Neural-network predictions for known or invented materials

[ML-HSE06+SOC] Al0.6875Ga0.3125N/In0.25Ga0.75N heterojunction (substrate: ZnO(0001)) (remark: this method failed a lab check): valence band step from In0.25Ga0.75N to Al0.6875Ga0.3125N = -0.5 eV
[ML-HSE06+SOC] In0.0625Al0.9375N/Al0.125Ga0.875N heterojunction (substrate: GaN(0001)) (remark: this method failed a lab check): valence band step from Al0.125Ga0.875N to In0.0625Al0.9375N = -0.4 eV
[ML-HSE06+SOC] Al0.875Ga0.125As0.5625P0.4375/Al0.375Ga0.625As0.6875Sb0.3125 heterojunction (substrate: In0.8125Ga0.1875P(001)) (remark: this method failed a lab check): valence band step from Al0.375Ga0.625As0.6875Sb0.3125 to Al0.875Ga0.125As0.5625P0.4375 = -0.7 eV
[ML-HSE06+SOC] In0.25Al0.75P0.4375Sb0.5625/In0.8125Al0.0625Ga0.125P heterojunction (substrate: InP(001)) (remark: this method failed a lab check): valence band step from In0.8125Al0.0625Ga0.125P to In0.25Al0.75P0.4375Sb0.5625 = 0.5 eV
[ML-HSE06+SOC] GaAs0.875Sb0.125/In0.5Ga0.5As0.1875P0.8125 heterojunction (substrate: GaAs(001)) (remark: this method failed a lab check): valence band step from In0.5Ga0.5As0.1875P0.8125 to GaAs0.875Sb0.125 = 0.5 eV
[ML-HSE06+SOC] Al0.8125Ga0.1875As0.875P0.125/InP heterojunction (substrate: GaAs0.75P0.25(001)) (remark: this method failed a lab check): valence band step from InP to Al0.8125Ga0.1875As0.875P0.125 = -0.2 eV
[ML-HSE06+SOC] In0.8125Ga0.1875P/Si on GaSb(001) (remark: this method failed a lab check): valence band step from Si to In0.8125Ga0.1875P = -0.4 eV
[ML-HSE06+SOC] Si0.96875Sn0.03125/In0.3125Ga0.6875As0.75P0.25 heterojunction (substrate: GaAs(001)) (remark: this method failed a lab check): valence band step from In0.3125Ga0.6875As0.75P0.25 to Si0.96875Sn0.03125 = 0.0 eV
[ML-HSE06+SOC] InAs0.125P0.875/Zn0.625Cd0.375Se heterojunction (substrate: In0.6875Ga0.3125P(001)) (remark: this method failed a lab check): valence band step from Zn0.625Cd0.375Se to InAs0.125P0.875 = 0.5 eV
[ML-HSE06+SOC] Ge/Si0.8125Ge0.1875 heterojunction (substrate: In0.5Ga0.5P(001)) (remark: this method failed a lab check): valence band step from Si0.8125Ge0.1875 to Ge = 0.5 eV
[ML-HSE06+SOC] In0.625Al0.375As/InP heterojunction (substrate: In0.9375Ga0.0625P(001)) (remark: this method failed a lab check): valence band step from InP to In0.625Al0.375As = 0.3 eV
[ML-HSE06+SOC] In0.625Al0.375As/In0.4375Ga0.5625As0.875P0.125 on InP(110) (remark: this method failed a lab check): valence band step from In0.4375Ga0.5625As0.875P0.125 to In0.625Al0.375As = -0.1 eV
[ML-HSE06+SOC] In0.4375Al0.5625Sb/In0.375Al0.625As0.5Sb0.5 heterojunction (substrate: AlSb(110)) (remark: this method failed a lab check): valence band step from In0.375Al0.625As0.5Sb0.5 to In0.4375Al0.5625Sb = 0.4 eV
[ML-HSE06+SOC] In0.5Ga0.5As/In0.625Ga0.375As0.5P0.5 heterojunction (substrate: GaSb(001)) (remark: this method failed a lab check): valence band step from In0.625Ga0.375As0.5P0.5 to In0.5Ga0.5As = 0.1 eV
[ML-HSE06+SOC] InAs/Al0.5Ga0.5As heterojunction (substrate: Al0.0625Ga0.9375Sb(001)) (remark: this method failed a lab check): valence band step from Al0.5Ga0.5As to InAs = -0.1 eV
[ML-HSE06+SOC] GaAs0.75P0.25/In0.75Al0.25As0.0625P0.9375 on GaAs0.875P0.125(001) (remark: this method failed a lab check): valence band step from In0.75Al0.25As0.0625P0.9375 to GaAs0.75P0.25 = 0.3 eV
[ML-HSE06+SOC] In0.375Ga0.625As/AlAs0.375Sb0.625 heterojunction (substrate: InAs(001)) (remark: this method failed a lab check): valence band step from AlAs0.375Sb0.625 to In0.375Ga0.625As = 0.2 eV
[ML-HSE06+SOC] In0.875Al0.125P/In0.1875Al0.8125As0.8125Sb0.1875 heterojunction (substrate: InP(001)) (remark: this method failed a lab check): valence band step from In0.1875Al0.8125As0.8125Sb0.1875 to In0.875Al0.125P = -0.3 eV
[ML-HSE06+SOC] InAs0.125P0.875/In0.625Ga0.375As0.5P0.5 heterojunction (substrate: InP(001)) (remark: this method failed a lab check): valence band step from In0.625Ga0.375As0.5P0.5 to InAs0.125P0.875 = -0.2 eV
[ML-HSE06+SOC] GaP/InAs0.875Sb0.125 on GaSb(001) (remark: this method failed a lab check): valence band step from InAs0.875Sb0.125 to GaP = 0.0 eV
[ML-HSE06+SOC] Zn0.1875Cd0.8125Se/In0.4375Al0.1875Ga0.375As on InP0.875Sb0.125(001) (remark: this method failed a lab check): valence band step from In0.4375Al0.1875Ga0.375As to Zn0.1875Cd0.8125Se = -0.8 eV
[ML-HSE06+SOC] GaSb/Al0.625Ga0.375As0.375Sb0.625 on GaAs0.25Sb0.75(001) (remark: this method failed a lab check): valence band step from Al0.625Ga0.375As0.375Sb0.625 to GaSb = 0.6 eV
[ML-HSE06+SOC] GaAs0.0625Sb0.9375/InAs0.625P0.1875Sb0.1875 heterojunction (substrate: GaSb(001)) (remark: this method failed a lab check): valence band step from InAs0.625P0.1875Sb0.1875 to GaAs0.0625Sb0.9375 = 0.4 eV
[ML-HSE06+SOC] Si0.90625Sn0.09375/GaAs heterojunction (substrate: GaAs(001)) (remark: this method failed a lab check): valence band step from GaAs to Si0.90625Sn0.09375 = 0.1 eV